crystal	space group	theory	estimated band gap E_g [eV]
Fe2SiTe	I-42d	ML-G0W0 with spin-orbit coupling	0.38